# Output of a DFT surrogate for known or invented materials

At the ML-DD-RSH-CAM with spin-orbit coupling level, rhombohedral ordered Ga0.5Al0.5Se (R3m) shows a predicted E_gap of 2.16 eV.

At the ML-DD-RSH-CAM level, a chlorine vacancy (VCl) in hexagonal Ba1 C1 Cl2 O3 Zn1 (P6_3/m) (remark: further charges may be stable) shows a (+/0) thermodynamic transition level above the valence band edge of 6.01 eV.

At the ML-r²SCAN level, the Sm/InAlAs2(001) interface shows an interfacial energy γ of -3.10 J/m^2.

At the ML-r²SCAN+rVV10 level, Ga2O3–HfO2–GeO2 glass (51.5 mol% Ga2O3, 43.9 mol% HfO2, 4.5 mol% GeO2) (remark: a learned potential made the glass) shows a Young's modulus of 121 GPa.

At the ML-r²SCAN level, the tetragonal Ag12 Ca1(110) surface (I4/mmm) shows a workfunction of 3.95 eV.

According to an ML model of a dielectric-dependent hybrid+SOC, an YSc0.5Al0.5O3/Ag0.5Na0.5SbO3 heterostructure, coherently strained to (001)-oriented SrTiO3 (remark: this method failed a lab check) has a VBO (first layer relative to the second layer) of -0.79 eV.

At the ML-r²SCAN level, ZrZnCu (Pm) shows a ΔHf of -0.25 eV/atom.

At the ML-r²SCAN level, a largely disordered MgSr gate on a-HfO2 (remark: a learned potential made the glass) shows a work of separation W_sep without relaxation of 2.57 J/m^2.

According to ML-r²SCAN, YAgGa2 (P4/mmm) has a bulk modulus B0 of 79 GPa.

According to ML-r²SCAN+rVV10, BaO–SiO2–ZrO2 glass (39 mol% BaO, 36 mol% SiO2, 25 mol% ZrO2) (remark: a learned potential made the glass) has a density of 4.46 g/cm³.

According to ML-r²SCAN, Si3TeWO12 (P213) has a CBM effective mass of 4.1 m_0.

At the ML-r²SCAN+rVV10 level, the Hf(0001)/1L PbI2 contact shows an ideal work of separation (unrelaxed) of 2.65 J/m^2.

At the ML-r²SCAN+rVV10 level, P6/mmm ThNi2(10-11) on P63mc AlN(0001)A, fit 2 (remark: this method failed a lab check) shows a work of interfacial separation of 3.35 J/m^2.

According to ML-r²SCAN, monoclinic Fe4 Ni5 Pt1 (C2/m) has a plasma frequency of 5.64 eV.

At the ML-r²SCAN+rVV10 level, monoclinic B1 P2 Rb3 (C2/c) (absolute temperature 300 K) shows a lattice thermal conductivity without isotope scattering of 0.71 W/(m K).

At the ML-r²SCAN+rVV10 level, a bilayer of LaBaI (remark: this method failed a lab check) shows an interlayer separation energy of 0.288 J/m^2.

According to ML-r²SCAN, a neutral nitrogen vacancy (VN) in rhombohedral Al3 La1 Mn3 Mo3 N5 (R-3m) (under nitrogen-rich conditions) has an E_form of 1.85 eV.

At the ML-r²SCAN with HSE06 band edges level, the Gd3Si5/AlGaN2(000-1) interface (remark: this method failed a lab check; 4f levels left out) shows an n-type SBH of 1.41 eV.

According to ML-r²SCAN, triclinic O7 Sr2 V2 (P-1) (remark: without LO-TO splitting) has a highest optical phonon frequency at Γ of 943 cm^-1.

At the ML-r²SCAN with hybrid band edges level, a-Ti0.7Al0.3O1.85/4H-SiC (remark: a learned potential made the glass; this method failed a lab check) shows a conduction band discontinuity (insulator relative to the semiconductor) of -0.23 eV.

At the ML-r²SCAN+rVV10 level, the Ir(110)/1L h-BN contact shows an ideal work of separation (unrelaxed) of 1.02 J/m^2.

At the ML-HSE06+SOC level, In0.125Al0.375Ga0.5N/In0.1875Al0.375Ga0.4375N on GaN(0001) (remark: this method failed a lab check) shows a CBO (second layer relative to the first layer) of -0.15 eV.

At the ML-r²SCAN with HSE06 band edges level, the Yb3Ge5/α-Ga2O3(0001) interface (remark: this method failed a lab check) shows an n-type SBH of 0.29 eV.

According to ML-r²SCAN on a learned potential's paths, lithium vacancy diffusion in tetragonal Cd1 Li4 Se8 Sn2 Zn1 (P-42m) (ion charge: 1, path: the easiest) has an E_mig of 0.69 eV.

At the ML-r²SCAN with hybrid band edges level, amorphous Si0.6Dy0.4O1.8 on 4H-SiC (remark: a learned potential made the glass; this method failed a lab check; 4f levels left out) shows a conduction band discontinuity (insulator relative to the semiconductor) of 1.85 eV.

According to ML-r²SCAN, the (20-21) surface of SrPtBi (P-6m2) has a surface formation energy of 0.69 J/m^2.

According to ML-r²SCAN+U, monoclinic Co1 Ni1 O6 Te2 (C2) (remark: without LO-TO splitting) has a highest optical phonon frequency at Γ of 746 cm^-1.

According to ML-r²SCAN+rVV10, hexagonal Be1 La3 S7 V1 (P6_3) has an isotopically pure average lattice thermal conductivity at 300 K (r2SCAN, BTE) of 1.95 W/(m K).

According to ML-r²SCAN with hybrid band edges, a-CuSiO3/GaAs (remark: a learned potential made the glass; this method failed a lab check) has a conduction band discontinuity (insulator relative to the semiconductor) of 1.88 eV.

According to ML-r²SCAN+rVV10, the orthorhombic As4 Be3 Ga4 Te4 Zn1(021) surface (P222_1) has a surface formation energy of 0.71 J/m^2.

According to ML-r²SCAN, a neutral Rh vacancy in RhMg (P213) (Rh-rich) has an E_form of 1.25 eV.

At the ML-r²SCAN level, Li4Fe3CoAs4 (P-42m) shows a ΔHf of -0.45 eV/atom.